Task: estimate the ML-r²SCAN+rVV10 with HSE06 band edges result for the Fm-3m Al(111)/P4/nmm CaHCl(001) contact (remark: this method failed a lab check).
Answer: Ec − EF at the interface 1.83 eV

Q: What does ML-r²SCAN+rVV10 with HSE06 band edges give for the Fm-3m Ir(111)/I-42d MgGeAs2(100) contact (remark: this method failed a lab check)?
A: The Ec − EF at the interface is 0.96 eV.

Task: estimate the ML-r²SCAN+rVV10 with HSE06 band edges result for the Pm-3m RuAl(100)/Fm-3m SrF2(111) contact, lattice match 2 (remark: this method failed a lab check).
Answer: Ec − EF at the interface 2.77 eV

Task: estimate the ML-r²SCAN+rVV10 with HSE06 band edges result for the Fm-3m Pt(100)/Pmc21 ScAlN2(110) [wurtzite (10-10)] contact (remark: this method failed a lab check).
Answer: Ec − EF at the interface 2.60 eV

Task: estimate the ML-r²SCAN+rVV10 with HSE06 band edges result for the Pnnm Pd2B(101)/F-43m InP(111)A contact, lattice match 2 (remark: this method failed a lab check).
Answer: Ec − EF at the interface 0.69 eV

Q: What does ML-r²SCAN+rVV10 with HSE06 band edges give for the Cmc21 MoP2(010)/P-3m1 Ge2Sb2Te5(0001) contact (remark: this method failed a lab check)?
A: The Ec − EF at the interface is 0.11 eV.

Q: What does ML-r²SCAN+rVV10 with HSE06 band edges give for the Pbcn Mo2C(101)/Pnnm PtO2(110) contact (remark: this method failed a lab check)?
A: The Ec − EF at the interface is 1.00 eV.

Task: estimate the ML-r²SCAN+rVV10 with HSE06 band edges result for the Pm-3m ScRh3(110)/Pbcn BiVO4(010) contact, lattice match 2 (remark: this method failed a lab check).
Answer: Ec − EF at the interface 0.45 eV